Properties predicted by machine learning for known or invented materials (not first-principles results).

We ran ML-r2SCAN+rVV10 on P21/c As2S3(010) on P42/nmc HfO2(101) and found that its interface dipole potential is -0.30 eV. We ran ML-r2SCAN+rVV10 on Pm3̄m SmRh(110) deposited on Fm3̄m TbN(100) and found that its interface dipole potential is 0.64 eV. When P6/mmm HfB₂(0001) deposited on P4/nmm WO₃(001), lattice match 2 is calculated with ML-r2SCAN+rVV10, the interface dipole potential is -1.38 eV. When Fm3̄m Au(111) deposited on Pn3̄m SiC₂N₄(110) is calculated with ML-r2SCAN+rVV10, the interface dipole potential is -0.01 eV. When Fm3̄m Al(110) deposited on I4̄2d CuGaS₂(110) is calculated with ML-r2SCAN+rVV10, the interface dipole potential is -0.71 eV. When P63/mmc LiNbO2(0001) on I-42m Cu2CdSiTe4(001) is calculated with ML-r2SCAN+rVV10, the interface dipole potential is -2.36 eV. When Cc Cu₂SnS₃(010) deposited on F4̄3m AlAs(110) is calculated with ML-r2SCAN+rVV10, the interface dipole potential is 0.36 eV. When Im3̄m Cr(100) deposited on R3̄m AgScO₂(011̄2) is calculated with ML-r2SCAN+rVV10, the interface dipole potential is 0.17 eV. We ran ML-r2SCAN+rVV10 on P2₁ Te₂O₅(001) deposited on Pnma GeS(100) and found that its interface dipole potential is 0.61 eV. We ran ML-r2SCAN+rVV10 on Immm CsS(011) deposited on R3̄m Ba₂NF(101̄4) and found that its interface dipole potential is -0.67 eV. When P3̄m1 NiTe₂(0001) deposited on Cmc2₁ Bi₂SiO₅(100) is calculated with ML-r2SCAN+rVV10, the interface dipole potential is -0.31 eV. We ran ML-r2SCAN+rVV10 on Fm-3m SrS(100) on P-3m1 Ca5Ta4O15(0001) and found that its interface dipole potential is 0.74 eV. We ran ML-r2SCAN+rVV10 on P63/mmc WS2(0001) on I-42d AgAlTe2(110) and found that its interface dipole potential is 0.05 eV. When P6̄m2 NbN(101̄0) deposited on P6₃/mmc MoSe₂(0001) is calculated with ML-r2SCAN+rVV10, the interface dipole potential is 0.34 eV. We ran ML-r2SCAN+rVV10 on P4/nmm BiOCl(001) deposited on F4̄3m GaAs(110) and found that its interface dipole potential is -0.01 eV. When Fm3̄m Ag(111) deposited on F4̄3m BeTe(100), lattice match 2 is calculated with ML-r2SCAN+rVV10, the interface dipole potential is -0.58 eV.